Surrogate-model predictions

AlN, complex of the O interstitial and the Na interstitial
functional: ML-HSE06
binding energy for Fermi level at the conduction band minimum (energy released on pairing): 1.5 eV

Cu2O (Pn-3m), complex of the vanadium interstitial and a missing O atom
functional: estimated HSE06
binding energy for V_O^{0} + vanadium_i^{+2} -> (V_O-vanadium_i)^{+2} (energy released on pairing): 0.47 eV

4H-SiC, complex of a Ga atom occupying a C lattice site and an Ag atom occupying a Si lattice site
functional: ML-predicted HSE06
binding energy for Ag_Si^{+1} + Ga_C^{+1} -> (Ag_Si-Ga_C)^{+2} (energy released on pairing): 1.89 eV

monoclinic HfO2, complex of the K interstitial and the F interstitial
functional: surrogate HSE06
binding energy for F_i^{0} + K_i^{+1} -> (F_i-K_i)^{+1} (energy released on pairing): 0.43 eV

zinc-blende InP (F-43m), As on In's site next to Zn on In's site
functional: surrogate HSE06
binding energy for neutral defects (energy released on pairing): 1.24 eV

GaN, complex of a missing Ga atom and an Y atom occupying a Ga lattice site
functional: ML-predicted HSE06
binding energy for neutral defects (energy released on pairing): 0.57 eV

GaAs, complex of an In atom occupying a Ga lattice site and an As-on-Ga antisite
functional: ML-estimated HSE06
binding energy for As_Ga^{+1} + In_Ga^{0} -> (As_Ga-In_Ga)^{+1} (energy released on pairing): 0.03 eV

InGaZnO4 (P2/m), complex of a Ge atom occupying an In lattice site and a Ge atom occupying a Ga lattice site, alloy with ordered site occupancy
functional: ML-estimated HSE06
binding energy for Fermi level at the valence band maximum (energy released on pairing): -0.32 eV

ZnO, complex of the C interstitial and a Mg atom occupying a Zn lattice site
functional: estimated HSE06
binding energy for neutral defects (energy released on pairing): 0.11 eV

hafnon (HfSiO4), complex of a Ta atom occupying a Si lattice site and an Ag atom occupying a Hf lattice site
functional: ML-predicted HSE06
binding energy for Ag_Hf^{-1} + Ta_Si^{+1} -> (Ag_Hf-Ta_Si)^{0} (energy released on pairing): 0.84 eV

GaP, complex of the H interstitial and the F interstitial
functional: surrogate HSE06
binding energy for neutral defects (energy released on pairing): 2.59 eV

wurtzite BeO (P63mc), Se on O's site next to interstitial C
functional: ML-predicted HSE06
binding energy for Fermi level at the valence band maximum (energy released on pairing): -1.6 eV

anatase (TiO2), complex of a S atom occupying an O lattice site and a F atom occupying an O lattice site
functional: ML-predicted HSE06
binding energy for F_O^{+1} + S_O^{+2} -> (F_O-S_O)^{+3} (energy released on pairing): 0 eV

monoclinic ZrO2 (P2_1/c), complex of a W atom occupying a Zr lattice site and a N atom occupying an O lattice site
functional: ML-HSE06
binding energy for N_O^{-1} + W_Zr^{+2} -> (N_O-W_Zr)^{+1} (energy released on pairing): 1.28 eV

hexagonal La2O3 (P-3m1), complex of an O-on-La antisite and a Nb atom occupying a La lattice site
functional: estimated HSE06
binding energy for neutral defects (energy released on pairing): 2.72 eV

2H-WSe2, complex of the Cr interstitial and a Sn atom occupying a W lattice site
functional: ML-HSE06
binding energy for Fermi level at the conduction band minimum (energy released on pairing): 1.05 eV

β-Ga2O3 (C2/m), complex of a Zn atom occupying a Ga lattice site and a La atom occupying a Ga lattice site
functional: ML-predicted HSE06
binding energy for Fermi level at the conduction band minimum (energy released on pairing): 0.11 eV

CaF2 (Fm-3m), complex of the Cr interstitial and an As atom occupying a F lattice site
functional: ML-estimated HSE06
binding energy for As_F^{+2} + Cr_i^{+2} -> (As_F-Cr_i)^{+4} (energy released on pairing): -0.31 eV

hexagonal GeO2, complex of a Hf atom occupying a Ge lattice site and an As atom occupying a Ge lattice site
functional: estimated HSE06
binding energy for As_Ge^{+1} + Hf_Ge^{0} -> (As_Ge-Hf_Ge)^{+1} (energy released on pairing): 0.24 eV

sapphire (Al2O3), complex of the C interstitial and a Cl atom occupying an O lattice site
functional: ML-predicted HSE06
binding energy for neutral defects (energy released on pairing): 3.85 eV

2H-WS2 (P6_3/mmc), complex of a Ti atom occupying a W lattice site and a Sn atom occupying a W lattice site
functional: ML-predicted HSE06
binding energy for Sn_W^{-2} + Ti_W^{-1} -> (Sn_W-Ti_W)^{-3} (energy released on pairing): -0.82 eV

C (Fd-3m), As on C's site next to interstitial O
functional: surrogate HSE06
binding energy for neutral defects (energy released on pairing): 0.69 eV

rhombohedral LaAlO3 (R-3c), complex of a Hf atom occupying an Al lattice site and a B atom occupying a La lattice site
functional: ML-HSE06
binding energy for neutral defects (energy released on pairing): 1.41 eV

cubic Sc2O3 (Ia-3), complex of a missing O atom and a Ge atom occupying a Sc lattice site
functional: estimated HSE06
binding energy for Ge_Sc^{-1} + V_O^{0} -> (Ge_Sc-V_O)^{-1} (energy released on pairing): 1.26 eV

bixbyite In2O3 (Ia-3), complex of a B atom occupying an In lattice site and a B atom occupying an In lattice site
functional: estimated HSE06
binding energy for B_In^{0} + B_In^{+1} -> (B_In-B_In)^{+1} (energy released on pairing): 0.61 eV

CuAu-I ordered InGaAs2 (P-4m2), F on As's site next to Sc on In's site, an ordered alloy
functional: ML-HSE06
binding energy for Fermi level in the middle of the gap (energy released on pairing): 0.35 eV

Si, complex of the Mn interstitial and the C interstitial
functional: surrogate HSE06
binding energy for neutral defects (energy released on pairing): 2.25 eV

tetragonal rutile SnO2, complex of the Be interstitial and a Se atom occupying an O lattice site
functional: surrogate HSE06
binding energy for Se_O^{+2} + Be_i^{+2} -> (Se_O-Be_i)^{+4} (energy released on pairing): -0.93 eV

low quartz (SiO2), complex of the K interstitial and a missing Si atom
functional: ML-predicted HSE06
binding energy for V_Si^{-1} + K_i^{+1} -> (V_Si-K_i)^{0} (energy released on pairing): 3.41 eV

hexagonal BN, complex of a Re atom occupying a B lattice site and a Mg atom occupying a B lattice site
functional: estimated HSE06
binding energy for Mg_B^{-1} + Re_B^{+2} -> (Mg_B-Re_B)^{+1} (energy released on pairing): 2.56 eV

AlAs, complex of the F interstitial and a C atom occupying an As lattice site
functional: ML-predicted HSE06
binding energy for neutral defects (energy released on pairing): 1.81 eV

beta-Si3N4 (P63/m), Ca on Si's site next to P on N's site
functional: ML-predicted HSE06
binding energy for Ca_Si^{+1} + P_N^{+2} + h⁺ -> (Ca_Si-P_N)^{+4} (energy released on pairing): 4.71 eV